Surrogate-model predictions

rhombohedral LaAlO3, vacancy on the La sublattice immediately neighbouring Ga occupying one Al site; surrogate HSE06 (remark: shallow levels aren't counted); (+2/+1) level measured from the valence band maximum 0.16 eV
monoclinic ZrO2 (space group P21/c), complex of Be replacing a Zr atom and a F_O substitution; surrogate HSE06 (remark: shallow levels aren't counted); energy of the +2/+1 transition above the valence band top 0.54 eV
4H-SiC, In_C-Cu_i pair; ML-estimated HSE06; binding energy for all-neutral constituents 2.24 eV
rutile TiO2 (space group P42/mnm), extra Co atom between lattice sites next to the Mg-on-Ti substitution; estimated HSE06; complex binding energy, Mg_Ti(-2) + Co_i(+3) → Mg_Ti–Co_i(+1) 0.64 eV
La2O3, interstitial Si atom with charge -2, hexagonal; ML-estimated r2SCAN; migration barrier 1.25 eV
diamond cubic Si, nearest-neighbor pair of a F atom at an interstitial site and Na on the Si site; ML-predicted HSE06 (remark: shallow levels aren't counted); charge transition level (+1/0) below the conduction band minimum 0.82 eV
CdTe (space group F-43m), Pd in interstitial configuration, q = +2, zinc-blende; ML-r2SCAN; migration barrier 0.67 eV
monoclinic InGaZnO₄ (space group #10), defect pair of the vanadium interstitial and an antimony substitutional on zinc, ordered arrangement of the alloy atoms; surrogate HSE06 (remark: shallow levels aren't counted); E(3+/2+) - E_VBM 1.89 eV
cubic diamond (C), extra Fe atom between lattice sites directly beside one Sn atom in place of a host C atom; ML-predicted HSE06; charge-conserving binding energy for Sn_C(0) + Fe_i(0) → Sn_C–Fe_i(0) 0.44 eV
α-Al2O3, C_O substitutional defect with an interstitial F atom as its nearest neighbour; ML-predicted HSE06; fixed-charge binding energy for C_O(+1) + F_i(-1) → C_O–F_i(0) 2.27 eV
wurtzite ZnO, Mo on the Zn sublattice as a nearest neighbour of S on the O sublattice; ML-estimated HSE06; stabilization energy of the pair in Mo_Zn(+3) + S_O(0) → Mo_Zn–S_O(+3) -0.1 eV
monoclinic HfO2, Na on Hf's site next to interstitial Li; ML-HSE06 (remark: shallow levels aren't counted); 0/-2 level relative to the VBM 1.34 eV